{"compound": "hexagonal K3SeS2", "space_group": "P-62m, #189", "method": "ML-r2SCAN+rVV10", "elastic shear modulus [GPa]": 10.4}
{"compound": "Nb2LaN2", "space_group": "I4/mmm", "method": "ML-r2SCAN+D4", "predicted energy gap [eV]": 0.00}
{"compound": "body-centered cubic W(110) on a cubic KBr(110) substrate", "method": "ML-r2SCAN+rVV10 with HSE06 band edges", "remark": "this method failed a lab check", "n-type barrier height [eV]": 1.51}
{"compound": "tetragonal Fe8Rh", "space_group": "I4/mmm, #139", "system": "(110) surface plane", "method": "ML-RPBE", "RPBE adsorption energy of OH [eV]": -0.59}